Calculated results with some random noise added

Crystal	System	Functional	Remark	Eb for neutral defects (energy released on pairing) [eV]
2H-WSe2	Re_W–Cl_Se center	approximate HSE06	the donor level of Re_W is probably too deep	0.82